Estimates from a network trained on simulations for possibly hypothetical materials (not calculations)

[ML-r2SCAN+rVV10 with HSE06 band edges] monolayer ZrSe2 on PdTe2 (remark: this method failed a lab check): Φ_Bn = 0.3 eV
[ML-r2SCAN+rVV10 with HSE06 band edges] Cd (0001)/monolayer phosphorene contact (remark: this method failed a lab check): Φ_Bn = 0.3 eV
[ML-r2SCAN+rVV10 with HSE06 band edges] PdTe2/monolayer HfS2 contact (remark: this method failed a lab check): Φ_Bn = 0.3 eV
[ML-r2SCAN+rVV10 with HSE06 band edges] Fe (110)/monolayer WSSe (Se side down) contact (remark: this method failed a lab check): Φ_Bn = 0.9 eV
[ML-r2SCAN+rVV10 with HSE06 band edges] Au (111)/monolayer GeS contact (remark: this method failed a lab check): Φ_Bn = 1.3 eV
[ML-r2SCAN+rVV10 with HSE06 band edges] Mo (111)/monolayer MoSSe (Se side down) contact (remark: this method failed a lab check): Φ_Bn = 0.8 eV
[ML-r2SCAN+rVV10 with HSE06 band edges] NiSi2 (111)/monolayer HfSe2 contact (remark: this method failed a lab check): Φ_Bn = 0.3 eV
[ML-r2SCAN+rVV10 with HSE06 band edges] monolayer MoSi2N4 on Cu(100) (remark: this method failed a lab check): Φ_Bn = 0.1 eV
[ML-r2SCAN+rVV10 with HSE06 band edges] Y (10-10)/monolayer PtTe2 contact (remark: this method failed a lab check): Φ_Bn = 1.2 eV
[ML-r2SCAN+rVV10 with HSE06 band edges] Ga (010)/monolayer phosphorene contact (remark: this method failed a lab check): Φ_Bn = 0.6 eV
[ML-r2SCAN+rVV10 with HSE06 band edges] Td-WTe2/monolayer phosphorene contact (remark: this method failed a lab check): Φ_Bn = 0.9 eV
[ML-r2SCAN+rVV10 with HSE06 band edges] Td-WTe2/monolayer ZrS2 contact (remark: this method failed a lab check): Φ_Bn = 0.3 eV
[ML-r2SCAN+rVV10 with HSE06 band edges] Ti2CCl2/monolayer WSSe (S side down) contact (remark: this method failed a lab check): Φ_Bn = 0.7 eV
[ML-r2SCAN+rVV10 with HSE06 band edges] Ir (111)/monolayer PbI2 contact (remark: this method failed a lab check): Φ_Bn = 0.4 eV
[ML-r2SCAN+rVV10 with HSE06 band edges] Td-MoTe2/monolayer WSe2 contact (remark: this method failed a lab check): Φ_Bn = 1.2 eV
[ML-r2SCAN+rVV10 with HSE06 band edges] VTe2/monolayer TiS3 contact (remark: this method failed a lab check): Φ_Bn = 0.4 eV
[ML-r2SCAN+rVV10 with HSE06 band edges] ZrN (100)/monolayer InSe contact (remark: this method failed a lab check): Φ_Bn = 0.3 eV
[ML-r2SCAN+rVV10 with HSE06 band edges] MoSi2 (110)/monolayer BiOCl contact (remark: this method failed a lab check): Φ_Bn = -0.5 eV
[ML-r2SCAN+rVV10 with HSE06 band edges] TiSe2/monolayer MoSSe (Se side down) contact (remark: this method failed a lab check): Φ_Bn = 1.7 eV
[ML-r2SCAN+rVV10 with HSE06 band edges] Ni (111)/monolayer WSSe (Se side down) contact (remark: this method failed a lab check): Φ_Bn = 1.0 eV
[ML-r2SCAN+rVV10 with HSE06 band edges] ZrSiS/monolayer HfS2 contact (remark: this method failed a lab check): Φ_Bn = 0.3 eV
[ML-r2SCAN+rVV10 with HSE06 band edges] Cd (10-10)/monolayer PtSe2 contact (remark: this method failed a lab check): Φ_Bn = 0.7 eV
[ML-r2SCAN+rVV10 with HSE06 band edges] Ni (111)/monolayer SnS contact (remark: this method failed a lab check): Φ_Bn = 0.8 eV
[ML-r2SCAN+rVV10 with HSE06 band edges] Au (100)/monolayer HfS2 contact (remark: this method failed a lab check): Φ_Bn = 0.3 eV